Learned estimates of DFT results.

MgS0.5625Te0.4375/AlSb on InP(001) / ML-HSE06 + spin-orbit coupling (remark: this method failed a lab check) / hole barrier from the first layer into the second -1.6 eV
Ca3Pb4S7 [R3] / ML-HSE06 / electronic permittivity 7.7
AlGaAs (Al fraction 0.5)/Al0.625Ga0.375As0.4375P0.5625 heterojunction, coherently strained to (001)-oriented GaAs / ML-HSE06 + spin-orbit coupling (remark: this method failed a lab check) / hole barrier from the first layer into the second 0.3 eV
Tc in Cu at 800 K / ML-r2SCAN / free energy of segregation to grain boundaries -0.3 eV